Machine-learning estimates for possibly hypothetical materials (not calculations)

ML-r2SCAN meta-GGA gives largely disordered AlCd on amorphous Al2O3 with 4.5 O/nm² between them (remark: a learned potential made the glass) a rigid work of separation of 3.06 J m-2.
ML-r2SCAN meta-GGA predicts that PdRu in contact with a-SiO2 (remark: a learned potential made the glass) has a rigid work of separation of 0.38 J m-2.
ML-r2SCAN meta-GGA predicts that crystalline HfAlN2 in contact with a-ZrO2 (remark: a learned potential made the glass) has a rigid work of separation of 3.55 J m-2.
ML-r2SCAN meta-GGA gives crystalline Nb3Sr in contact with a-HfO2, with 2 O/nm² at the interface (remark: a learned potential made the glass) a rigid work of separation of 3.13 J m-2.
ML-r2SCAN meta-GGA gives PtCu3 in contact with a-HfO2 (remark: a learned potential made the glass) a rigid work of separation of 1.47 J m-2.
ML-r2SCAN meta-GGA gives crystalline Ta3NbC4 in contact with a-HfO2 (remark: a learned potential made the glass) a rigid work of separation of 1.88 J m-2.
ML-r2SCAN meta-GGA gives BaSb in contact with a-HfSiO4 (remark: a learned potential made the glass) a rigid work of separation of 1.46 J m-2.
ML-r2SCAN meta-GGA gives Rh3W in contact with a-ZrO2, with 7 O/nm² at the interface (remark: a learned potential made the glass) a rigid work of separation of 2.47 J m-2.
ML-r2SCAN meta-GGA predicts that TaLu on amorphous ZrO2 (remark: a learned potential made the glass) has a rigid work of separation of 4.31 J m-2.
ML-r2SCAN meta-GGA predicts that crystalline Re3TaC4 in contact with a-HfO2 (remark: a learned potential made the glass) has a rigid work of separation of 1.91 J m-2.
ML-r2SCAN meta-GGA predicts that Cr3Zn in contact with a-ZrO2 (remark: a learned potential made the glass) has a rigid work of separation of 1.96 J m-2.
ML-r2SCAN meta-GGA predicts that Zn3Nb in contact with a-SiO2 (remark: a learned potential made the glass) has a rigid work of separation of 0.27 J m-2.